Calculated results with some random noise added

approximate HSE06 gives the (Al_Hf–Si_Hf) defect complex in m-HfO2 (remark: the host may rearrange around Al_Hf–Si_Hf(+1); the host may rearrange around Al_Hf–Si_Hf(+2)) a transition level above valence band (+2/+1) of 0.14 eV.
approximate HSE06 predicts that the (Hf_Al–Zr_Al) defect complex in corundum (Al2O3) has a binding energy (positive if they attract) (Hf_Al(+1) + Zr_Al(+1) → Hf_Al–Zr_Al(+2)) of -0.41 eV.
approximate HSE06 predicts that the (Ge_Si–V_Si) defect complex in 4H-SiC (P6_3mc) (remark: Ge_Si–v_Si(-4) may not be converged; Ge_Si–v_Si can rearrange into a lower defect; at or just beyond a band edge in HSE06) has a transition level above valence band (-3/-4) of 3.04 eV.
approximate HSE06 gives the (Ge_Al–Sc_Al) defect complex in AlN a binding energy (positive if they attract) (Ge_Al(+1) + Sc_Al(0) → Ge_Al–Sc_Al(+1)) of -0.04 eV.
approximate r²SCAN predicts that Ga interstitial migration in α-quartz SiO2 (triply positive) has a migration barrier (along [0 0 1]) of 0.63 eV.
approximate HSE06 predicts that the (Al_Hf–N_O) defect complex in HfZrO4 (Pc) (modeled as an ordered alloy) (remark: the host may rearrange around Al_Hf–N_O(+6); Al_Hf–N_O(+6) may not be converged; Al_Hf–N_O(+4) has rearranged away from the named sites) has a transition level above valence band (+6/+4) of 0.85 eV.